Crystal & Functional & Remark & Work of separation [J/m²] \\
\hline
Pm$\bar{3}$m YAg(100)/P$\bar{6}$m2 WC(10$\bar{1}$0) interface, lattice match 3 & ML-r2SCAN+rVV10 & this method failed a lab check & 4.03 \\